Estimates for ideal, clean interfaces

compound	theory	remark	work of separation [J/m²]
CoAl(110)/α-silicon nitride-type Si₃N₄(101̄0)	ML-r²SCAN+rVV10	this method failed its lab check	2.56
MoSi₂(110) (I4/mmm) covered by Tm(101̄0) (P6₃/mmc)	ML-r²SCAN+rVV10	-	3.36
TaB₂(101̄2) (P6/mmm) covered by TiN(100) (Fm3̄m)	ML-r²SCAN+rVV10	-	3.37
SrBi₂Ta₂O₉(100) (Cmc2₁) covered by CuS₂(100) (Pa3̄)	ML-r²SCAN+rVV10	this method failed a lab check: work of separation	0.72